Task: estimate the ML-r²SCAN+D3 result for a-Se-Sb-S (19 at.% Sb and 14 at.% S, balance Se) (remark: a learned potential made the glass).
Answer: formation energy -0.01 eV per atom

Task: estimate the ML-r²SCAN result for an amorphous SiO₂/HfO₂ stack with a layer of holmium oxide (remark: a learned potential made the glass; this method failed a lab check; the HfO2 is largely crystalline).
Answer: ΔVth -0.340 V

Task: estimate the ML-HSE06 on a learned potential's paths result for barium vacancy migration in cubic perovskite barium manganite (ion charge: 2, path: the easiest).
Answer: activation energy for migration 4.30 eV

Q: What does ML-HSE06 with spin–orbit coupling give for the junction between Mg₀.₇₅Cd₀.₂₅S and In₀.₃₁₂₅Al₀.₄₃₇₅Ga₀.₂₅As₀.₇₅P₀.₂₅ grown on GaAs(001) (remark: this method failed a lab check)?
A: The valence band discontinuity ΔEv (positive if higher in the first layer) is -1.99 eV.